| compound | theory | remark | valence band lineup (first layer measured from the second layer) [eV] |
|---|---|---|---|
| junction between In₀.₀₆₂₅Al₀.₄₃₇₅Ga₀.₅N and InAlN (12.5% In), (0001) orientation, at the in-plane lattice constant of GaN | ML-HSE06+SOC | this method failed a lab check | 0.19 |
| junction between In₀.₃₇₅Al₀.₀₆₂₅Ga₀.₅₆₂₅As and GaAsSb (56.25% Sb), (001) orientation, at the in-plane lattice constant of InP | ML-HSE06+SOC | this method failed a lab check | -0.42 |
| junction between AlAsP (25% P) and AlGaAs (75% Al), (001) orientation, at the in-plane lattice constant of GaP | ML-HSE06+SOC | this method failed a lab check | -0.30 |
| GaAs/In0.0625Al0.9375As0.9375P0.0625 on GaP(001) | ML-HSE06+SOC | this method failed a lab check | 0.57 |
| junction between InAlAs (81.25% In) and InAlAs (25% In), (110) orientation, at the in-plane lattice constant of InP | ML-HSE06+SOC | this method failed a lab check | 0.34 |
| junction between In₀.₅₆₂₅Ga₀.₄₃₇₅As₀.₀₆₂₅Sb₀.₉₃₇₅ and In₀.₂₅Al₀.₀₆₂₅Ga₀.₆₈₇₅Sb, (001) orientation, at the in-plane lattice constant of InP | ML-HSE06+SOC | this method failed a lab check | 0.08 |
| junction between Si₀.₀₆₂₅Ge₀.₈₇₅Sn₀.₀₆₂₅ and Ge, (001) orientation, at the in-plane lattice constant of Si₀.₈₇₅Ge₀.₁₂₅ | ML-HSE06+SOC | this method failed a lab check | 0.07 |
| junction between InAs and Hg₀.₃₁₂₅Mg₀.₆₈₇₅S₀.₀₆₂₅Se₀.₁₂₅Te₀.₈₁₂₅, (001) orientation, at the in-plane lattice constant of ZnTe | ML-HSE06+SOC | this method failed a lab check | 0.25 |
| junction between Al and GaAsP (6.25% P), (001) orientation, at the in-plane lattice constant of Ge | ML-HSE06+SOC | this method failed a lab check | -0.38 |
| junction between Ge and Al₀.₆₈₇₅Ga₀.₃₁₂₅As₀.₁₂₅P₀.₈₇₅, (001) orientation, at the in-plane lattice constant of GaAs | ML-HSE06+SOC | this method failed a lab check | 1.28 |
| junction between HgMgTe (68.75% Hg) and Zn₀.₃₁₂₅Cd₀.₁₈₇₅Mg₀.₅Te, (001) orientation, at the in-plane lattice constant of CdTe | ML-HSE06+SOC | this method failed a lab check | 0.42 |
| GaAs0.875P0.125/In0.1875Ga0.8125As0.9375P0.0625 on In0.1875Al0.8125P(001) | ML-HSE06+SOC | this method failed a lab check | -0.13 |
| junction between GaAsSb (68.75% Sb) and InGaAs (87.5% In), (110) orientation, at the in-plane lattice constant of InP | ML-HSE06+SOC | this method failed a lab check | 0.44 |
| Al0.3125Ga0.6875As0.5P0.5/Al0.375Ga0.625As0.8125P0.1875 on GaAs(001) | ML-HSE06+SOC | this method failed a lab check | -0.06 |
| junction between InAlSb (25% In) and AlSb, (001) orientation, at the in-plane lattice constant of GaP₀.₀₆₂₅Sb₀.₉₃₇₅ | ML-HSE06+SOC | this method failed a lab check | 0.20 |
| junction between MgS₀.₄₃₇₅Se₀.₅Te₀.₀₆₂₅ and InAlAs (56.25% In), (001) orientation, at the in-plane lattice constant of In₀.₈₁₂₅Al₀.₁₈₇₅As | ML-HSE06+SOC | this method failed a lab check | -1.36 |
| junction between Al₀.₉₃₇₅Ga₀.₀₆₂₅As₀.₁₈₇₅P₀.₈₁₂₅ and GaAs, (001) orientation, at the in-plane lattice constant of AlAs₀.₀₆₂₅P₀.₉₃₇₅ | ML-HSE06+SOC | this method failed a lab check | -1.12 |
| junction between ZnCdSe (68.75% Zn) and MgSeTe (56.25% Te), (001) orientation, at the in-plane lattice constant of InP | ML-HSE06+SOC | this method failed a lab check | -0.18 |
| junction between AlGaSb (81.25% Al) and In₀.₆₈₇₅Al₀.₃₁₂₅As₀.₆₈₇₅Sb₀.₃₁₂₅, (110) orientation, at the in-plane lattice constant of InAs | ML-HSE06+SOC | this method failed a lab check | 0.18 |
| junction between In₀.₃₇₅Ga₀.₆₂₅As₀.₈₁₂₅P₀.₁₈₇₅ and GaAs₀.₈₁₂₅P₀.₁₂₅Sb₀.₀₆₂₅, (001) orientation, at the in-plane lattice constant of GaAs | ML-HSE06+SOC | this method failed a lab check | -0.01 |
| junction between AlGaN (62.5% Al) and In₀.₁₈₇₅Al₀.₆₈₇₅Ga₀.₁₂₅N, (0001) orientation, at the in-plane lattice constant of GaN | ML-HSE06+SOC | this method failed a lab check | -0.11 |
| junction between InGaAs (87.5% In) and AlGaSb (56.25% Al), (001) orientation, at the in-plane lattice constant of AlP₀.₀₆₂₅Sb₀.₉₃₇₅ | ML-HSE06+SOC | this method failed a lab check | -0.29 |
| junction between Al₀.₅Ga₀.₅As₀.₆₂₅Sb₀.₃₇₅ and InAlAs (68.75% In), (001) orientation, at the in-plane lattice constant of InP | ML-HSE06+SOC | this method failed a lab check | 0.25 |
| junction between MgS and SiGe (96.875% Ge), (001) orientation, at the in-plane lattice constant of Si₀.₇₅Ge₀.₂₅ | ML-HSE06+SOC | this method failed a lab check | -2.49 |